Estimated by a model fitted to DFT

ML-predicted r2SCAN+rVV10 gives an I-4 Zr3Te (110)/Pm-3m PaIr3 (110) stack a work of separation of 5.96 J/m².

ML-predicted r2SCAN+rVV10 gives a P213 PtAl (110)/Fm-3m HfO2 (110) stack (remark: this method failed a lab check: work of separation) a work of separation of 2.46 J/m².

ML-predicted r2SCAN+rVV10 gives a Fm-3m Ag (111)/Pbca ZnAs (100) stack (remark: this method failed a lab check: work of separation) a work of separation of 1.15 J/m².

ML-predicted r2SCAN+rVV10 predicts that an I4/mmm HfH2 (101)/P63mc MoN (11-20) stack has a work of separation of 3.54 J/m².

ML-predicted r2SCAN+rVV10 predicts that a Pnma TiSi (210)/Im-3m Mo (110) stack has a work of separation of 4.03 J/m².

ML-predicted r2SCAN+rVV10 gives a Cmce LaOS (110)/R3m GeTe (11-20) stack a work of separation of 0.7 J/m².

ML-predicted r2SCAN+rVV10 gives a R-3m BaTiF6 (11-20)/R-3m UO2F2 (0001) stack a work of separation of 0.21 J/m².

ML-predicted r2SCAN+rVV10 predicts that a Pm-3m Ni3Ge (111)/F-43m GaSb (110) stack (remark: this method failed a lab check: work of separation) has a work of separation of 1.79 J/m².